A fitted model's guesses for real and hypothetical materials (not simulated directly):

[ML-DFT-HSE06] HfTi₃O₈ (P2, monoclinic): static dielectric constant ε0 = 49.1
[ML-r2SCAN and r2SCAN+rVV10] Na₂LiAsBr₆ (R3, rhombohedral): static dielectric constant ε0 = 9.7
[ML-HSEsol] MgZn₈HgTe₅Se₅ (P2₁/c, monoclinic): static dielectric constant ε0 = 10.2
[ML-r2SCAN and r2SCAN+rVV10] Ba13Ge3B4Se28 (P212121): static dielectric constant ε0 = 12.3
[ML-DFT-r2SCAN] Ba₃Al₂P₄ (C2/c, monoclinic): static dielectric constant ε0 = 18.0
[ML-r2SCAN+rVV10] Tl2Pt3SnS6 (P-3m1): static dielectric constant ε0 = 15.7
[ML-r2SCAN and r2SCAN+rVV10] K3NbTe4 (Pnma): static dielectric constant ε0 = 8.8
[ML-r2SCAN and HSE06] Y₄GaSbS₉ (Aea2, orthorhombic): static dielectric constant ε0 = 17.9
[ML-r2SCAN and r2SCAN+rVV10] Zn3Al2Ge3P8 (P-4): static dielectric constant ε0 = 11.2
[ML-r2SCAN+U and HSE06] K₂Mn(SeO₄)₂·2H₂O (P1̄, triclinic): static dielectric constant ε0 = 6.33
[ML-r2SCAN+U, with HSE06's ε∞] Na₃MnFe₂(PO₄)₃ (C2/c, monoclinic): static dielectric constant ε0 = 10.5
[ML-DFT-r2SCAN] SrB₅O₇F₃ (Cmc2₁, orthorhombic): static dielectric constant ε0 = 4.90